ML-DFT (r2SCAN) gives Ni2Li3Si (P2/m) a resistivity at 300 K of 12.4 μΩ cm.
ML-DFT (r2SCAN) predicts that orthorhombic Li₁₂Sm₁₅Be₈Si₂₀ (Immm) has a resistivity at 300 K of 72 μΩ cm.
ML-DFT-PBEsol gives hexagonal ZrNbBe₄ (P6/mmm) a resistivity at 300 K of 19.4 μΩ cm.
ML-DFT-PBEsol predicts that tetragonal KNi₂Ge₂ (I4/mmm) has a resistivity at 300 K of 25.3 μΩ cm.
ML-DFT (r2SCAN) gives cubic Ti₉Zn₂FeCoSi₁₅ (F4̄3m) a resistivity at 300 K of 76 μΩ cm.
ML-DFT (r2SCAN) predicts that La2N (P-3m1) has a resistivity at 300 K of 80 μΩ cm.
ML-PBEsol + spin-orbit coupling predicts that orthorhombic La₄Cu₃In (Pmm2) has a resistivity at 300 K of 118 μΩ cm.
ML-DFT (r2SCAN) gives tetragonal LuSc₄ (P4/mbm) a resistivity at 300 K of 88 μΩ cm.
ML-DFT (r2SCAN) gives monoclinic MgZn₄Fe₃PdRh₃Au₄ (Pm) a resistivity at 300 K of 17.6 μΩ cm.
ML-DFT (r2SCAN) predicts that trigonal Zr₂V₆InCu₂N₆ (P3m1) has a resistivity at 300 K of 73 μΩ cm.
ML-DFT-PBEsol predicts that cubic Mn₉Cu₇ (Pm3̄m) has a resistivity at 300 K of 23.7 μΩ cm.
ML-DFT (r2SCAN) gives rhombohedral Cu₃Zr₄N₄S₄ (R3̄m) a resistivity at 300 K of 91 μΩ cm.
ML-DFT (r2SCAN) predicts that tetragonal Hf₂Al₄C₃N₃ (P4₂/mmc) has a resistivity at 300 K of 25.9 μΩ cm.
ML-DFT (r2SCAN) predicts that orthorhombic TbAu₄P (Cmmm) has a resistivity at 300 K of 27.4 μΩ cm.
ML-DFT (r2SCAN) predicts that orthorhombic Y₃ZrSi₂ (Pnma) has a resistivity at 300 K of 168 μΩ cm.
ML-DFT (r2SCAN) gives SrNi4 (I4/mmm) a resistivity at 300 K of 14.5 μΩ cm.